Approximate values: calculated results with some random noise added.

With approximate HSE06, the segregation energy (from the interior of Si) for a substitutional N impurity (Ge or Si site) at the Si0.75Ge0.25-on-Si(110) interface (1.19×10¹⁴ per cm²) (remark: another sort of site lies lower; the alloy is an ordered stand-in) is about -0.20 eV.
If approximate r2SCAN+rVV10 with HSE06 band edges is used for the KPrO2(10-14)/Lu2WO6(001) interface (remark: 4f levels left out), the resulting conduction offset (film less substrate) is 0.9 eV.
For a nearest-neighbor V_Si–O_i pair in β-trisilicon tetranitride (remark: v_Si–O_i(+2) can rearrange into a lower defect; v_Si–O_i can rearrange into a lower defect), the metastable transition level below conduction band (+2/+1) expected from approximate HSE06 is 4.05 eV.
Within approximate r2SCAN, the activation energy of diffusion for vacancy-mediated aluminum diffusion on the tantalum sublattice in bcc elemental tantalum comes to 3.45 eV.
With exchange and correlation described by approximate r2SCAN+rVV10 with HSE06 band edges, the hole barrier from the lower sheet into the upper for a bilayer with SnS on top of BiOBr (remark: this method failed a lab check: barrier for holes) is -2.9 eV.
The table lists the approximate HSE06 metastable transition level above valence band (+6/+5) for a nearest-neighbor C_O–Ta_Hf pair in ordered Hf0.5Zr0.5O2 (Pc, #7, an ordered alloy) as 1.4 eV.
We consider B replacing Al, Ga or In at the interface of In0.5Al0.5As grown on (001) In0.5Ga0.5As (1.44×10¹⁴ per cm²), for which the approximate HSE06 segregation energy (from the interior of In0.5Al0.5As) is -0.12 eV.
For the binding energy (positive if they attract) (between neutral defects) for a nearest-neighbor La_Hf–La_Hf pair in HfO2 (hafnium(IV) oxide) (Pca21, #29), the approximate HSE06 value is 0.79 eV.
The predicted binding energy (positive if they attract) (Fermi level at the valence band's top) for Fe on Ga's site next to interstitial H in wurtzite GaN (P63mc), using approximate HSE06, is 0.54 eV.
Next is the LaAl0.75In0.25O3–SrHf0.25Ti0.75O3 heterointerface, coherently strained to (001)-oriented LaAl0.75In0.25O3, where approximate dielectric-dependent hybrid + SOC puts the hole barrier from the first layer into the second at 0.1 eV.
Checked the approximate r2SCAN free energy of segregation to grain boundaries for O solute in Ni at 700 K and got -1.58 eV.
Density functional theory with approximate HSE06 puts the transition level below conduction band (+1/0) for Mg on Sc's site next to interstitial H in cubic Sc2O3 (Ia-3) at 5.56 eV.
We report the approximate HSE06 binding energy (positive if they attract) (Fermi level at the valence band's top) for a nearest-neighbor B_Mg–Ga_Mg pair in MgO (magnesium monoxide) as 0.39 eV.
For a nearest-neighbor Al_La–Si_La pair in hexagonal lanthanum sesquioxide (P-3m1, #164), the binding energy (positive if they attract) (between neutral defects) expected from approximate HSE06 is about -0.16 eV.
When a nearest-neighbor Na_Zn–Na_Zn pair in zinc-blende ZnS is treated with approximate HSE06, the transition level above valence band (0/-2) is about 1.17 eV.
The segregation energy (from the interior of InP) obtained with approximate HSE06 for interfacial N occupying As or P lattice sites in the In0.5Al0.5As/InP(001) heterostructure (1.43×10¹⁴ per cm²) is -0.3 eV.
Within approximate HSE06, the binding energy (positive if they attract) (between neutral defects) for a nearest-neighbor Sn_Ge–Sn_Ge pair in zinc-blende Si0.5Ge0.5 (an ordered alloy) (remark: Sn_Ge–Sn_Ge(0) can rearrange into a lower defect; Sn_Ge(0) can rearrange into a lower defect) comes to about -0.11 eV.
The approximate HSE06 prediction for the binding energy (positive if they attract) (between neutral defects) of a nearest-neighbor Ti_Hf–O_i pair in HfO2 (hafnium(IV) oxide) (Pca21, #29) is about 0.42 eV.
